Output of a DFT surrogate for materials that may not exist (not first-principles results).

| crystal | space group | case | method | remark | result |
|---|---|---|---|---|---|
| Ba2ZnO3 | Immm | V(O)^{0} defect, O-rich | ML-r²SCAN | - | formation enthalpy 3.81 eV |
| Ca3Ti8MnHg3O24 | C2 | - | ML-HSE06 | - | estimated bandgap 3.48 eV |
| MnIrGa | Fd-3m | (111) surface | ML-r²SCAN | - | surface energy γ 1.53 J m⁻² |
| amorphous FeZnH (atomic ratio Fe:Zn:H = 72:16:12, 2.146 g/cm3) | - | - | ML-r2SCAN+rVV10 | a learned potential made the glass | formation energy 0.19 eV atom⁻¹ |